Output of a DFT surrogate for possibly hypothetical materials (not first-principles results).

We ran ML-r2SCAN on Zn3TeS2 in No. 36 and found that its ΔHf is -0.82 eV/atom.
We ran ML-r2SCAN on AgZnRhF6 in P-31c and found that its ΔHf is -1.92 eV/atom.
We ran ML-r2SCAN+rVV10 on amorphous C45B34N21 (mass density 2.460 g cm⁻³) (remark: a learned potential made the glass) and found that its elastic modulus (E) is 288 GPa.
When the GaN–La0.7B0.3O1.5 interface is calculated with ML-r2SCAN with hybrid band edges (remark: a learned potential made the glass; this method failed a lab check), the electron barrier height is 2.17 eV.
We ran ML-r2SCAN+rVV10 on amorphous 66.7Ta2O5-18.3SiO2-15BaO (mol%) (remark: a learned potential made the glass) and found that its ρ is 6.84 g/cm^3.
We ran ML-r2SCAN+rVV10 with HSE06 band edges on the Cu2HgSiSe4(110) [Pmn21]/NaCl(100) [Fm-3m] heterointerface and found that its valence band step from NaCl to Cu2HgSiSe4 is 2.77 eV.
We ran ML-r2SCAN+rVV10 on Li2Fe3HgBr13 in No. 5 and found that its effective mass of holes is 4.6 m0.
When interstitial Mg in Mg2SiO4 in Pnma (in the growth that favours it most) is calculated with ML-r2SCAN with HSE06 band edges (remark: further charges may be stable), the formation energy (EF = Eg/2) is 1.14 eV.
We ran ML-PBEsol+U on BTe in No. 166 and found that its electronic contribution to the dielectric constant is 9.1.
We ran ML-r2SCAN on Nd2Tb4O8(O2) in No. 14 (remark: without LO-TO splitting) and found that its maximum zone-center phonon frequency (no LO-TO splitting) is 741 cm⁻¹.
We ran ML-HSE06 on Au3HfTa3O11 in No. 38 and found that its electronic contribution to the dielectric constant is 5.55.
We ran ML-r2SCAN+rVV10 with HSE06 band edges on R-3 CaSnF6(01-12) on P63mc ZnO(10-10) and found that its valence band step from ZnO to CaSnF6 is -3.86 eV.
We ran ML-HSE06 on tungsten on the niobium site in ordered LiTa0.75Nb0.25O3 in No. 146 (remark: further charges may be stable) and found that its (1+/0) level relative to the valence band maximum is 4.13 eV.
We ran ML-r2SCAN+rVV10 with HSE06 band edges on the GeTe(100) [Fm-3m]/SrMg2As2(0001) [P-3m1] heterointerface and found that its valence band step from SrMg2As2 to GeTe is 0.65 eV.
When the interface between largely disordered Al3Ru and Al2O3, interfacial oxygen 7 nm⁻² is calculated with ML-r2SCAN (remark: a learned potential made the glass; this method failed a lab check), the EWF is 3.64 eV.
We ran ML-r2SCAN with HSE06 band edges on the PdSb2/Si(100) interface, with segregated Ge (remark: this method failed a lab check) and found that its electron injection barrier is 0.63 eV.